{"compound": "amorphous Ge0.5Mg0.5O1.29N0.14 on 3C-SiC", "method": "ML-r2SCAN with hybrid band edges", "remark": "a learned potential made the glass; this method failed a lab check", "conduction band step from 3C-SiC to Ge0.5Mg0.5O1.29N0.14 [eV]": 1.43}
{"compound": "amorphous Ti0.8Zn0.2O1.8/4H-SiC", "method": "ML-r2SCAN with hybrid band edges", "remark": "a learned potential made the glass; this method failed a lab check", "conduction band step from 4H-SiC to Ti0.8Zn0.2O1.8 [eV]": -0.29}
{"compound": "amorphous La0.9Ca0.1O1.45/GaN", "method": "ML-r2SCAN with hybrid band edges", "remark": "a learned potential made the glass; this method failed a lab check", "conduction band step from GaN to La0.9Ca0.1O1.45 [eV]": 1.65}
{"compound": "amorphous Ca0.7Ga0.3O0.99N0.11/4H-SiC", "method": "ML-r2SCAN with hybrid band edges", "remark": "a learned potential made the glass; this method failed a lab check", "conduction band step from 4H-SiC to Ca0.7Ga0.3O0.99N0.11 [eV]": -0.71}
{"compound": "amorphous B2Ra2O5 on InAs", "method": "ML-r2SCAN with hybrid band edges", "remark": "a learned potential made the glass; this method failed a lab check", "conduction band step from InAs to B2Ra2O5 [eV]": 3.43}
{"compound": "amorphous Ti0.2Zr0.8O2/In2AsP", "method": "ML-r2SCAN with hybrid band edges", "remark": "a learned potential made the glass; this method failed a lab check", "conduction band step from In2AsP to Zr0.8Ti0.2O2 [eV]": 2.19}
{"compound": "amorphous As0.9La0.1O2.4 on monolayer WS2", "method": "ML-r2SCAN with hybrid band edges", "remark": "a learned potential made the glass; this method failed a lab check", "conduction band step from WS2 to As0.9La0.1O2.4 [eV]": 0.30}
{"compound": "amorphous Sr0.4Be0.6O/1L-WSe2", "method": "ML-r2SCAN with hybrid band edges", "remark": "a learned potential made the glass; this method failed a lab check", "conduction band step from WSe2 to Be0.6Sr0.4O1 [eV]": 3.19}
{"compound": "amorphous P0.7In0.3O2.2/1L-WSe2", "method": "ML-r2SCAN with hybrid band edges", "remark": "a learned potential made the glass; this method failed a lab check", "conduction band step from WSe2 to P0.7In0.3O2.2 [eV]": 0.64}
{"compound": "amorphous Nd0.7Al0.3O1.5/GaN", "method": "ML-r2SCAN with hybrid band edges", "remark": "a learned potential made the glass; this method failed a lab check; 4f levels left out", "conduction band step from GaN to Nd0.7Al0.3O1.5 [eV]": 1.73}
{"compound": "amorphous La0.6Ta0.4O1.9 on GaN", "method": "ML-r2SCAN with hybrid band edges", "remark": "a learned potential made the glass; this method failed a lab check", "conduction band step from GaN to La0.6Ta0.4O1.9 [eV]": 1.82}
{"compound": "amorphous Hf0.8Ho0.2O1.63N0.18/1L-MoSe2", "method": "ML-r2SCAN with hybrid band edges", "remark": "a learned potential made the glass; this method failed a lab check; 4f levels left out", "conduction band step from MoSe2 to Hf0.8Ho0.2O1.63N0.18 [eV]": 2.16}
{"compound": "amorphous Hf2Y2O7 on monolayer MoTe2", "method": "ML-r2SCAN with hybrid band edges", "remark": "a learned potential made the glass; this method failed a lab check", "conduction band step from MoTe2 to Hf2Y2O7 [eV]": 2.47}
{"compound": "amorphous In2Si2O7/GaN", "method": "ML-r2SCAN with hybrid band edges", "remark": "a learned potential made the glass; this method failed a lab check", "conduction band step from GaN to In2Si2O7 [eV]": 0.28}
{"compound": "amorphous Be0.6Hf0.4O1.4/SiGe", "method": "ML-r2SCAN with hybrid band edges", "remark": "a learned potential made the glass; this method failed a lab check", "conduction band step from SiGe to Be0.6Hf0.4O1.4 [eV]": 2.55}
{"compound": "amorphous Si0.1Ge0.9O2/4H-SiC", "method": "ML-r2SCAN with hybrid band edges", "remark": "a learned potential made the glass; this method failed a lab check", "conduction band step from 4H-SiC to Ge0.9Si0.1O2 [eV]": 0.28}
{"compound": "amorphous GaPO4/Ge", "method": "ML-r2SCAN with hybrid band edges", "remark": "a learned potential made the glass; this method failed a lab check", "conduction band step from Ge to GaPO4 [eV]": 2.86}
{"compound": "amorphous Ga2Zr2O7/1L-MoSe2", "method": "ML-r2SCAN with hybrid band edges", "remark": "a learned potential made the glass; this method failed a lab check", "conduction band step from MoSe2 to Ga2Zr2O7 [eV]": 1.10}
{"compound": "amorphous P0.7Mg0.3Se2.05 on GaN", "method": "ML-r2SCAN with hybrid band edges", "remark": "a learned potential made the glass; this method failed a lab check", "conduction band step from GaN to P0.7Mg0.3Se2.05 [eV]": 1.54}
{"compound": "amorphous TmPO4/4H-SiC", "method": "ML-r2SCAN with hybrid band edges", "remark": "a learned potential made the glass; this method failed a lab check; 4f levels left out", "conduction band step from 4H-SiC to TmPO4 [eV]": 2.73}
{"compound": "amorphous Ho0.8Ta0.2O1.7/Si", "method": "ML-r2SCAN with hybrid band edges", "remark": "a learned potential made the glass; this method failed a lab check; 4f levels left out", "conduction band step from Si to Ho0.8Ta0.2O1.7 [eV]": 1.56}
{"compound": "amorphous Si2In2O7/1L-MoS2", "method": "ML-r2SCAN with hybrid band edges, after melting in r2SCAN", "remark": "this method failed a lab check", "conduction band step from MoS2 to Si2In2O7 [eV]": 0.33}
{"compound": "amorphous La0.6Mg0.4O1.3 on 4H-SiC", "method": "ML-r2SCAN with hybrid band edges", "remark": "a learned potential made the glass; this method failed a lab check", "conduction band step from 4H-SiC to La0.6Mg0.4O1.3 [eV]": 0.16}
{"compound": "amorphous Sc0.9Al0.1O1.5/SiGe", "method": "ML-r2SCAN with hybrid band edges", "remark": "a learned potential made the glass; this method failed a lab check", "conduction band step from SiGe to Sc0.9Al0.1O1.5 [eV]": 2.10}
{"compound": "amorphous Ho0.6Sc0.4O1.5/1L-WSe2", "method": "ML-r2SCAN with hybrid band edges", "remark": "a learned potential made the glass; this method failed a lab check; 4f levels left out", "conduction band step from WSe2 to Ho0.6Sc0.4O1.5 [eV]": 2.58}
{"compound": "amorphous Ti0.6Al0.4O1.8/1L-WS2", "method": "ML-r2SCAN with hybrid band edges", "remark": "a learned potential made the glass; this method failed a lab check", "conduction band step from WS2 to Ti0.6Al0.4O1.8 [eV]": 0.45}
{"compound": "amorphous Si0.8Ge0.2Se2 on 4H-SiC", "method": "ML-r2SCAN with hybrid band edges", "remark": "a learned potential made the glass; this method failed a lab check", "conduction band step from 4H-SiC to Si0.8Ge0.2Se2 [eV]": 0.99}
{"compound": "amorphous Be2In2O5 on Ge", "method": "ML-r2SCAN with hybrid band edges", "remark": "a learned potential made the glass; this method failed a lab check", "conduction band step from Ge to Be2In2O5 [eV]": 0.37}
{"compound": "amorphous Ca2Ga2O5/GaN", "method": "ML-r2SCAN with hybrid band edges", "remark": "a learned potential made the glass; this method failed a lab check", "conduction band step from GaN to Ca2Ga2O5 [eV]": 0.88}
{"compound": "amorphous Dy0.7La0.3O1.5 on GaN", "method": "ML-r2SCAN with hybrid band edges", "remark": "a learned potential made the glass; this method failed a lab check; 4f levels left out", "conduction band step from GaN to Dy0.7La0.3O1.5 [eV]": 1.45}
{"compound": "amorphous Al0.5Si0.5O0.39N0.91/1L-WSe2", "method": "ML-r2SCAN with hybrid band edges", "remark": "a learned potential made the glass; this method failed a lab check", "conduction band step from WSe2 to Al0.5Si0.5O0.39N0.91 [eV]": 1.25}
{"compound": "amorphous Nb0.6Ta0.4O2.5/1L-MoTe2", "method": "ML-r2SCAN with hybrid band edges", "remark": "a learned potential made the glass; this method failed a lab check", "conduction band step from MoTe2 to Nb0.6Ta0.4O2.5 [eV]": -0.10}